Estimates from a network trained on simulations for materials that may not exist (not first-principles results)

## tetragonal TlBa4InTa2O12 [I41/a], (211) facet
ML-r2SCAN results
IP: 4.85 eV

## trigonal Sr3Ga3Ge2SbO14 [P321], (10-10) facet
ML-r2SCAN results
IP: 6.24 eV

## orthorhombic C6H9NO4 [P212121], (001) facet
ML-r²SCAN+rVV10 results
IP: 6.06 eV

## monoclinic InGaO3 [C2/m], (100) facet
ML-r²SCAN+rVV10 results
IP: 6.95 eV